Ruddlesden-Popper Ba3Zr2S7 (space group I4/mmm, No. 139)
functional: ML-r²SCAN
r²SCAN energy gap without spin-orbit interaction: 0.82 eV

La3SmBr12 (space group Cmcm, No. 63)
functional: ML-r²SCAN
remark: 4f levels left out
r²SCAN energy gap without spin-orbit interaction: 3.13 eV

SrLaAuTe2Se (space group Cmcm, No. 63)
functional: ML-r²SCAN
r²SCAN energy gap without spin-orbit interaction: 1.16 eV

BaBi3O4SeCl (space group P4/nmm, No. 129)
functional: ML-r²SCAN
r²SCAN energy gap without spin-orbit interaction: 0.97 eV

Ca4P2O (space group I4/mmm, No. 139)
functional: ML-r²SCAN
r²SCAN energy gap without spin-orbit interaction: 1.67 eV

BaTa2MoO6 (space group P-62m)
functional: ML-r²SCAN
r²SCAN energy gap without spin-orbit interaction: 1.44 eV

P12H28BrN (space group I-4, No. 82)
functional: ML-r²SCAN
r²SCAN energy gap without spin-orbit interaction: 3.99 eV

Rb2MgThS4 (space group P2/m, No. 10)
functional: ML-r²SCAN
r²SCAN energy gap without spin-orbit interaction: 2.74 eV

Cs4CuI3 (space group Cmmm)
functional: ML-r²SCAN
r²SCAN energy gap without spin-orbit interaction: 2.42 eV

Na2Mg3Bi2Te7 (space group Cm, No. 8)
functional: ML-r²SCAN
r²SCAN energy gap without spin-orbit interaction: 1.50 eV

Rb2NiSeS (space group C2/c, No. 15)
functional: ML-r²SCAN
r²SCAN energy gap without spin-orbit interaction: 0.95 eV

Sr4PdO6 (space group R-3c, No. 167)
functional: ML-r²SCAN
r²SCAN energy gap without spin-orbit interaction: 2.04 eV